fcc Zn, dilute limit of Al doping / ML-r²SCAN / heat of solution with respect to the pure elemental solute: 0.05 eV
film of hexagonal AlN(10-10) on tetragonal TlInTe₂(100) / ML-r²SCAN+rVV10 with HSE06 band edges / VBM of the film relative to the substrate: -1.74 eV